Rough figures, taken from calculations and perturbed at random.

Question: For Si₀.₅Ge₀.₅ on (111) Si with Be substitution for either Ge or Si at the interface (1.95×10¹⁴ per cm²) (remark: the alloy is an ordered stand-in), what is the ΔE_seg (Si₀.₅Ge₀.₅ bulk → interface) in approximate r2SCAN? Answer: 0.0 eV.
The solute segregation energy ΔE_seg referenced to a bulk-like site in Si that approximate HSE06 assigns to the copper interstitial defect at the interface formed by Si₀.₅Ge₀.₅ on the (001) face of silicon (1.69×10¹⁴ per cm²) (remark: another sort of site lies lower; the alloy is an ordered stand-in) is 0.0 eV.
The approximate HSE06 value of the ΔE_seg (Al₀.₂₅Ga₀.₇₅N bulk → interface) for In in place of Al or Ga at the interface of Al0.25Ga0.75N on GaN(0001) (2.85×10¹⁴ per cm²) is about 0.0 eV.
Approximate r2SCAN | the sodium interstitial defect at the interface formed by GaAs on the (110) face of germanium (1.46×10¹⁴ per cm²) | ΔE_seg (GaAs bulk → interface) | -0.23 eV
The ΔE_seg (In₀.₅Ga₀.₅As bulk → interface) that approximate r2SCAN assigns to Be substituting for Ga or In at the In₀.₅Ga₀.₅As/InP(001) interface (1.43×10¹⁴ per cm²) is about 0.05 eV.
The approximate HSE06 result for the solute segregation energy ΔE_seg referenced to a bulk-like site in Si of substitutional S on the Si site at the GaP/Si(001) interface (1.69×10¹⁴ per cm²) is about -0.35 eV.
Approximate r2SCAN predicts the ΔE_seg (Si₀.₇₅Ge₀.₂₅ bulk → interface) for the fluorine interstitial defect at the interface formed by Si₀.₇₅Ge₀.₂₅ on the (001) face of silicon (1.69×10¹⁴ per cm²) (remark: the alloy is an ordered stand-in) to be about 0.05 eV.
System: Al substituting for Ga or In at the In₀.₅Ga₀.₅As/InP(001) interface (0.72×10¹⁴ per cm²); functional: approximate r2SCAN; ΔE_seg (InP bulk → interface): about -0.13 eV.
With approximate r2SCAN, the ΔE_seg (In₀.₅Al₀.₅As bulk → interface) for sulfur occupying the arsenic site at the boundary between the In₀.₅Al₀.₅As layer and the underlying In₀.₅Ga₀.₅As(001) (0.72×10¹⁴ per cm²) is about -0.1 eV.
Entry for the oxygen interstitial defect at the interface formed by GaAs on the (001) face of germanium (1.55×10¹⁴ per cm²) (remark: a nearly equal site gives another shift): approximate HSE06 solute segregation energy ΔE_seg referenced to a bulk-like site in Ge = about -0.1 eV.
In this work, the solute segregation energy ΔE_seg referenced to a bulk-like site in Si for F as an interstitial at the interface of Ge on Si(110) (1.59×10¹⁴ per cm²) at the approximate HSE06 level is 0.0 eV.
Approximate r2SCAN puts the solute segregation energy ΔE_seg referenced to a bulk-like site in Si for substitutional C on the Si site at the GaP/Si(001) interface (1.69×10¹⁴ per cm²) at about -0.34 eV.
Approximate HSE06 predicts the solute segregation energy ΔE_seg referenced to a bulk-like site in Ge for O as an interstitial at the interface of Si0.5Ge0.5 on Ge(001) (1.55×10¹⁴ per cm²) (remark: the alloy is an ordered stand-in) to be about -1.86 eV.
Estimated ΔE_seg (In₀.₂₅Ga₀.₇₅As bulk → interface) for Al substituting for Ga or In at the In₀.₂₅Ga₀.₇₅As/GaAs(001) interface (0.78×10¹⁴ per cm²) (approximate r2SCAN): about -0.02 eV.
According to approximate r2SCAN, the ΔE_seg (AlN bulk → interface) for Zn substituting for Al or Ga at the AlN/GaN(0001) interface (2.85×10¹⁴ per cm²) equals about -0.20 eV.
Using approximate r2SCAN, we find that the ΔE_seg (In₀.₅Al₀.₅P bulk → interface) for substitutional Si on the Al, Ga or In site at the In₀.₅Al₀.₅P/In₀.₅Ga₀.₅P(001) heterointerface (0.78×10¹⁴ per cm²) is -0.2 eV.
Turning to nitrogen occupying the arsenic site at the boundary between the AlAs layer and the underlying GaAs(001) (1.56×10¹⁴ per cm²), the approximate HSE06 ΔE_seg (AlAs bulk → interface) amounts to about 0.1 eV.
